At the ML-HSE06 level, amorphous Si0.81Sc0.19O1.582N0.216 (remark: a learned potential made the glass) shows a predicted gap with tail states of 4.79 eV.
At the ML-r2SCAN level, amorphous Si70N25H5 (at.%, ρ = 2.860 g/cm³) (remark: a learned potential made the glass) shows a static dielectric constant of 16.1.
According to an ML model of the study of a defect (r2SCAN, against HSE06's band edges), a Se-for-S substitution in magnesium sulfide (Fm-3m) (remark: further charges may be stable) has a defect's formation energy in mid-gap, under the growth that favours it of 0.22 eV.
According to ML-r2SCAN with HSE06 band edges, a Ga-for-Al substitution in Bi2Al4O9 (Pbam) (in the growth limit that most favours this defect) (remark: further charges may be stable) has a formation energy with Fermi level in mid gap of 0.18 eV.
According to ML-r2SCAN and r2SCAN+rVV10, La4Sb3F3 (R-3m) has an electronic permittivity of 11.3.
According to ML-r2SCAN+U, La3V2Cr3Cu2F26 (P-1) has a predicted band gap of 0.37 eV.
At the ML-r2SCAN+rVV10 with HSE06 band edges level, a Zr-for-In substitution in Ba3InSe4Br (I4/mcm) (remark: further charges may be stable) shows a transition level above valence band (+1/0) of 2.48 eV.
According to ML-r2SCAN, Zr5Cu2SiSbAs6 (Amm2) has a bulk modulus of 121 GPa.
At the ML-r2SCAN level, BiPtInO6 (I-42m) shows a plasma frequency of 0.62 eV.
At the ML model of a learned potential level, amorphous (La2O3)0.254(SiO2)0.462(Sc2O3)0.154(Ta2O5)0.131 shows a density of 5.17 g/cm³.
According to ML-r2SCAN, largely disordered NbSr on amorphous Al2O3 (remark: a learned potential made the glass; this method failed a lab check) has an effective work function of 3.15 eV.
According to ML-r2SCAN+rVV10, amorphous Ge47Sb23Ga21Se9 (remark: a learned potential made the glass) has a Young's modulus of 61 GPa.
At the ML-r2SCAN+rVV10 level, the (010) surface plane of LaSbS3 (Pnma) shows an ionization potential of 5.57 eV.
According to ML-r2SCAN+rVV10, the Pd(001)/WSi-terminated W5Si3(110) interface (remark: this method failed a lab check) has a work of separation of 5.04 J/m².
At the ML-r2SCAN level, the (011) surface plane of Ti3GeO7 (P2_1/m) shows an ionization potential of 6.44 eV.
At the ML-r2SCAN+rVV10 level, amorphous Hf0.61Al0.22Sc0.09Y0.08O0.722N0.722 (remark: a learned potential made the glass) shows a Young's modulus of 157 GPa.
According to ML-r2SCAN, amorphous SiO2/HfO2 with a mixed-oxide dipole layer (75% Sm, 25% Sn) (remark: a learned potential made the glass; this method failed a lab check; the HfO2 is largely crystalline) has a threshold shift of -0.395 V.
At the ML-r2SCAN level, Hf2VPd3 (P6_3/mmc) shows a plasma frequency of 2.29 eV.
At the ML-r2SCAN with HSE06's shift level, amorphous Si0.75Mg0.25O0.7N0.7 (remark: a learned potential made the glass; this method failed a lab check) shows a predicted Tauc gap of 5.10 eV.
According to ML-r2SCAN, Ta4Mn2NiP2 (P-62m) has a formation energy of -0.56 eV/atom.
At the ML-r2SCAN+rVV10 level, amorphous Ti67Te33 oxide (remark: a learned potential made the glass) shows a formation energy of -2.55 eV/atom.
At the ML-r2SCAN+rVV10 level, amorphous Sb37Ge24Te39 (remark: a learned potential made the glass) shows a Young's modulus of 27.9 GPa.
At the ML-HSE06 level, Mg2ScAlO5 (Ima2) shows an electronic permittivity of 3.14.
According to ML-r2SCAN+rVV10, the (001) surface of FePtAs6 (C2/m) has a surface energy of 1.27 J/m2.